Estimated by a model fitted to DFT

When the Cu_Hf-Y_Hf pair in HfO2 [Pca21] is calculated with estimated HSE06 (remark: shallow levels aren't counted), the transition level above valence band (0/-1) is 0.97 eV.
When a complex of Ta at an In site and Zn replacing a Ga atom in CuAu-I ordered InGaAs2 (an ordered alloy) is calculated with estimated HSE06, the binding energy at E_F = mid-gap is 0.52 eV.
When the As_N-B_Al pair in wurtzite AlN is calculated with ML-predicted HSE06, the energy lowering upon pairing, As_N(+1) + B_Al(0) → As_N–B_Al(+1) is 1.4 eV.
We ran estimated HSE06 on Mg substituting for Ga next to Y replacing a Ga atom in wurtzite GaN and found that its binding energy associated with Mg_Ga(-1) + Y_Ga(0) → Mg_Ga–Y_Ga(-1) is 0.01 eV.
We ran ML-estimated HSE06 on I replacing a F atom paired with a Cu_i interstitial in CaF2 [Fm-3m] and found that its binding energy (attraction positive) for I_F(0) + Cu_i(+1) → I_F–Cu_i(+1) is 0.66 eV.
We ran estimated HSE06 on the S_C-Na_i complex in diamond and found that its complex binding energy, S_C(-1) + Na_i(+1) → S_C–Na_i(0) is 2.54 eV.
We ran surrogate HSE06 on Te in interstitial configuration [+6] in Ga2O3 (β-phase) and found that its migration barrier is 2.39 eV.
We ran ML-estimated r2SCAN on the +3 state of the Ta interstitial in zinc-blende GaSb and found that its diffusion barrier is 1.56 eV.
When Bi on C's site next to N on C's site in 4H-SiC [P63mc] is calculated with ML-HSE06, the binding energy for E_F pinned at the valence band's top is -0.38 eV.
When substitutional Li on the Sn site and Sc occupying one Sn site on neighbouring sites in rutile SnO2 is calculated with ML-estimated HSE06, the binding energy when E_F lies at mid-gap is 0.55 eV.
When Ca on the Zn sublattice paired with Sr at a site normally held by In at nearest-neighbour distance in crystalline InGaZnO4, with Ga and Zn ordered in rows is calculated with ML-predicted HSE06 (remark: shallow levels aren't counted), the transition level above valence band (+1/0) is 0.3 eV.
We ran estimated HSE06 on the Re interstitial carrying total charge 0 in GaAs [F-43m] (zinc-blende) and found that its long-range migration barrier is 1.1 eV.
We ran estimated HSE06 on an oxygen interstitial beside substitutional titanium on the molybdenum sublattice in bulk 2H-MoS2 (remark: shallow levels aren't counted) and found that its transition level above valence band (-1/-2) is 0.77 eV.
When a complex of iron at an aluminum site and an iron atom occupying an aluminum site in α-Al2O3 is calculated with ML-estimated HSE06, the binding energy for Fe_Al(-1) + Fe_Al(0) → Fe_Al–Fe_Al(-1) is 0.39 eV.
When beryllium at a zinc site paired with sulfur substituting for oxygen in zincite (ZnO) is calculated with ML-predicted HSE06, the binding energy associated with Be_Zn(0) + S_O(+2) → Be_Zn–S_O(+2) is 0.67 eV.
We ran surrogate HSE06 on antimony replacing a silicon atom paired with a F_i interstitial in Si2N2O [Cmc21] (remark: shallow levels aren't counted) and found that its location of ε(-2/-4) above the valence band edge is 6.3 eV.
When Mg_Si + V_Si complex in NiSi2 [Fm-3m] (fluorite-type) is calculated with ML-predicted r2SCAN, the migration barrier is 1.99 eV.
When a complex of a Mo_Zr substitution and Ta substituting for Zr in monoclinic ZrO2 [P21/c] is calculated with ML-estimated HSE06, the pair binding energy (Mo_Zr(-1) + Ta_Zr(0) → Mo_Zr–Ta_Zr(-1)) is 0.14 eV.
We ran ML-predicted HSE06 on a complex of a single Ge atom replacing Si and a single P atom replacing Si at nearest-neighbour separation in diamond cubic Si [Fd-3m] and found that its binding energy of the pair in charge state +1 is -0.01 eV.
When a complex of Cd at a Zn site and a K atom at an interstitial site in zinc-blende ZnS [F-43m] is calculated with ML-predicted HSE06, the fixed-charge binding energy for Cd_Zn(0) + K_i(+1) → Cd_Zn–K_i(+1) is 0.17 eV.
We ran ML-estimated HSE06 on the Cd_Y substitutional defect as a nearest neighbour of the O interstitial in bixbyite Y2O3 and found that its pair binding energy (Cd_Y(0) + O_i(0) → Cd_Y–O_i(0)) is 0.68 eV.
We ran estimated r2SCAN on diffusing Br interstitials carrying total charge +3 in La2O3 (hexagonal) and found that its rate-limiting migration barrier is 1.57 eV.
We ran surrogate HSE06 on the nearest-neighbour configuration of La substituting for Hf and a single Fe atom replacing Zr in HfZrO4 [Pc] (an ordered alloy) and found that its pair binding energy (Fe_Zr(-2) + La_Hf(-1) → Fe_Zr–La_Hf(-3)) is -0.05 eV.
We ran ML-estimated HSE06 on Zn substituting for Sr beside Y on the Ti site in tetragonal SrTiO3 and found that its binding energy in the neutral charge state is 0.38 eV.
We ran ML-estimated HSE06 on Zn substituting for Si in the first coordination shell of the Ge_Si substitutional defect in α-quartz SiO2 and found that its pair binding energy at total charge 0 is 0.26 eV.
We ran surrogate r2SCAN on migration of interstitial titanium in YOF [R-3m] (rhombohedral, charge +2) and found that its migration enthalpy is 1.83 eV.
When interstitially diffusing As in charge state +1 in GeO2 [P3121] (α-quartz) is calculated with ML-predicted HSE06, the activation energy for migration is 0.94 eV.
We ran estimated r2SCAN on the +2 state of interstitially diffusing Cr in SiGe, ordered as zinc blende (the real alloy is random) and found that its diffusion barrier is 0.79 eV.
We ran surrogate HSE06 on the Al_W-Hf_W complex in 2H-WS2 [P63/mmc] (remark: shallow levels aren't counted) and found that its -2/-3 thermodynamic level below the CBM is 0.47 eV.
We ran ML-estimated r2SCAN on the Bi interstitial, q = +1 in hafnon, HfSiO4 and found that its migration barrier is 0.39 eV.
When substitutional Zr on the B site immediately neighbouring an interstitial Fe atom in h-BN is calculated with estimated HSE06, the binding energy, neutral complex from neutral partners is 1.66 eV.
When Cu on In's site next to Se on P's site in zinc-blende InP is calculated with estimated HSE06, the binding energy for E_F pinned at the valence band's top is 0.38 eV.